Rough figures, taken from calculations and perturbed at random

Compound & Symmetry & Case & Method & Remark & Result \\
\hline
bixbyite yttrium oxide & Ia$\bar{3}$ & $\mathrm{Ni_{i}}$ diffusion, charge state 0 & approximate r²SCAN & - & migration barrier in all three dimensions 1.23 eV \\
zinc-blende SiGe & F-43m & Sb on Si's site next to a vacancy of Si, an ordered alloy & approximate HSE06 & Sb_Si–v_Si(-2) can rearrange into a lower defect; Sb_Si–v_Si can rearrange into a lower defect & pairing energy (> 0 is attractive) for $\mathrm{Sb_{Si}}^{+1}$ + $\mathrm{V_{Si}}^{-3}$ ⇌ ($\mathrm{Sb_{Si}}$–$\mathrm{V_{Si}}$)$^{-2}$ 1.14 eV \\